Estimated by a model fitted to DFT

| Compound | Symmetry | System | Method | Remark | Result |
|---|---|---|---|---|---|
| A-La2O3 | - | substitutional Zn on the La site paired with a vacancy on the La sublattice | estimated HSE06 | shallow levels aren't counted | ε(2-/-) − E_v 1.24 eV |
| diamond (C) | - | substitutional Si atom paired with the Cu interstitial | surrogate HSE06 | shallow levels aren't counted | acceptor ionization energy (-/0) 4.2 eV |
| 2H-AlN | - | substitutional Ga on the Al site paired with substitutional Ta on the Al site | ML-predicted HSE06 | shallow levels aren't counted | acceptor ionization energy (-/0) 5.37 eV |
| InGaZnO4 | P2/m | substitutional Si on the In site paired with a vacancy on the O sublattice, alloy in an ordered configuration | ML-predicted HSE06 | shallow levels aren't counted | ε(+/3+) − E_v 2.67 eV |
| cubic AlAs | - | substitutional Ti on the Al site paired with the C interstitial | ML-estimated HSE06 | shallow levels aren't counted | ε(0/+) − E_v 0.78 eV |
| HfO2 | Pca21 | Zr on Hf's site next to interstitial Ni | ML-HSE06 | shallow levels aren't counted | ε(2-/-) − E_v 5.36 eV |
| theta-Al2O3 | - | substitutional Sn on the Al site paired with the Li interstitial | ML-estimated HSE06 | shallow levels aren't counted | ε(2-/0) − E_v 6.43 eV |
| alpha-quartz SiO2 | P3221 | Re on Si's site next to interstitial K | surrogate HSE06 | shallow levels aren't counted | ε(2-/-) − E_v 7.42 eV |
| wurtzite GaN | P63mc | substitutional Ca on the Ga site paired with the Mn interstitial | estimated HSE06 | shallow levels aren't counted | ε(+/2+) − E_v 1.23 eV |
| bixbyite In2O3 | - | substitutional Ga on the O site paired with substitutional Sn on the In site | ML-predicted HSE06 | shallow levels aren't counted | ε(2+/4+) − E_v 1.56 eV |
| monoclinic ZrO2 | P21/c | Re on Zr's site next to interstitial N | surrogate HSE06 | shallow levels aren't counted | acceptor ionization energy (-/0) 3.56 eV |
| bromellite (BeO) | - | substitutional Ca on the Be site paired with substitutional P on the Be site | surrogate HSE06 | shallow levels aren't counted | ε(+/3+) − E_v 3.23 eV |
| β-Si3N4 | - | substitutional Ga on the Si site paired with the Mn interstitial | estimated HSE06 | shallow levels aren't counted | acceptor ionization energy (-/0) 3.8 eV |
| diamond cubic Si | Fd-3m | Ge on Si's site next to interstitial vanadium (V, which isn't a vacancy) | ML-estimated HSE06 | shallow levels aren't counted | ε(+/2+) − E_v 0.38 eV |
| cubic Sc2O3 | Ia-3 | Cl on O's site next to interstitial H | ML-estimated HSE06 | shallow levels aren't counted | ε(0/2+) − E_v 3.55 eV |
| HfZrO4 | Pc | substitutional Be on the Hf site paired with substitutional Mg on the Hf site, alloy in an ordered configuration | estimated HSE06 | shallow levels aren't counted | ε(2-/-) − E_v 1.53 eV |
| tetragonal SrTiO3 | - | substitutional Zn on the Ti site paired with the Ni interstitial | ML-predicted HSE06 | shallow levels aren't counted | ε(2-/-) − E_v 3.09 eV |
| zinc-blende CdTe | - | N interstitial paired with the vanadium interstitial | ML-HSE06 | shallow levels aren't counted | ε(0/+) − E_v 0.7 eV |
| zinc-blende InP | F-43m | substitutional Mg on the In site paired with the Cr interstitial | surrogate HSE06 | shallow levels aren't counted | ε(0/+) − E_v 0.78 eV |
| sinoite (Si2N2O) | - | substitutional As on the Si site paired with substitutional Te on the N site | ML-predicted HSE06 | shallow levels aren't counted | ε(0/2+) − E_v 2.55 eV |
| zircon-type ZrSiO4 | - | Cr interstitial paired with the Fe interstitial | ML-predicted HSE06 | shallow levels aren't counted | ε(4+/5+) − E_v 1.16 eV |
| cubic Y2O3 | Ia-3 | substitutional N on the O site paired with substitutional S on the O site | estimated HSE06 | shallow levels aren't counted | ε(3+/4+) − E_v 1.09 eV |
| tetragonal GeO2 | - | Fe interstitial paired with the Li interstitial | ML-estimated HSE06 | shallow levels aren't counted | ε(3+/4+) − E_v 0.34 eV |
| beta-Ga2O3 | - | substitutional Se on the O site paired with a Ga self-interstitial | ML-estimated HSE06 | shallow levels aren't counted | ε(3+/5+) − E_v 0.71 eV |
| 4H-SiC | P63mc | substitutional Cl on the C site paired with substitutional Sb on the C site | estimated HSE06 | shallow levels aren't counted | ε(3+/4+) − E_v 1.32 eV |
| diamond-cubic Ge | Fd-3m | substitutional S atom paired with the O interstitial | surrogate HSE06 | shallow levels aren't counted | ε(+/2+) − E_v 0.28 eV |
| zinc-blende SiGe | - | substitutional Ga on the Si site paired with substitutional S on the Si site, alloy in an ordered configuration | surrogate HSE06 | shallow levels aren't counted | ε(0/+) − E_v 0.73 eV |
| ceria (CeO2) | Fm-3m | Sc on Ce's site next to Si on Ce's site | ML-estimated HSE06 | shallow levels aren't counted | acceptor ionization energy (-/0) 0.99 eV |
| molybdenite (MoS2) | P63/mmc | substitutional Cu on the Mo site paired with the C interstitial | ML-predicted HSE06 | shallow levels aren't counted | ε(0/+) − E_v 0.19 eV |
| rutile SnO2 | - | substitutional F on the O site paired with substitutional Si on the Sn site | ML-estimated HSE06 | shallow levels aren't counted | ε(+/2+) − E_v 0.11 eV |
| B4 ZnO | - | vacancy on the O sublattice paired with the Li interstitial | surrogate HSE06 | shallow levels aren't counted | ε(+/3+) − E_v 1.14 eV |
| 2H-WSe2 | - | substitutional Te on the Se site paired with the Cl interstitial | ML-predicted HSE06 | shallow levels aren't counted | ε(0/+) − E_v 1.09 eV |